Within ML-r2SCAN with HSE06's shift, amorphous B53Ti26Si18Ba3 oxide (remark: a learned potential made the glass; this method failed a lab check) is found to have an estimated Tauc gap of 4.63 eV.

Within ML-r2SCAN, the (10-14) surface of In₂BiSe (R-3m) is found to have a vacuum work function of 4.23 eV.

The (100) surface of GaInP₂ (P-4m2) (from the bulk band edges) was studied in ML-HSE06, where its IP equals 5.56 eV.

Within ML-r2SCAN, Ti2NbP2 (P4/mbm) is found to have an incompressibility of 176 GPa.

amorphous Se52Mg37Al11 oxide was studied in an ML model of a learned potential, where its specific mass equals 3.41 g cm⁻³.

Within ML-r2SCAN+rVV10, C₃H₆N₂O₄ (P2₁/c) is found to have a shear modulus of 8.3 GPa.

Within ML-HSE06 + spin-orbit coupling, AlAs0.8125Sb0.1875/In0.125Al0.6875Ga0.1875As0.875P0.125 on InP(001) (remark: this method failed a lab check) is found to have a conduction band offset (second layer relative to the first layer) of 0.05 eV.

Within ML-r2SCAN+rVV10, P63/mmc RhTe(10-10) on P42/nmc HfO2(001), fit 2 (remark: this method failed a lab check) is found to have a work of separation of 0.34 J/m2.

(SiO₂)₀.₇₈(Y₂O₃)₀.₁₈₃(Al₂O₃)₀.₀₃₇ glass was studied in ML-r2SCAN (remark: a learned potential made the glass), where its estimated E_g including tail states equals 4.71 eV.

The (100) surface of BaLaMg6 (Amm2) was studied in ML-r2SCAN, where its E_surf equals 0.66 J/m2.

Within ML-r2SCAN and r2SCAN+rVV10, Sn₂As₂Te₆ (P2₁/c) is found to have a static k value of 55.8.

Within ML-r2SCAN+rVV10, K₂NpSbTe₄ (P2/m) is found to have a formation energy from the elements of -1.03 eV/atom.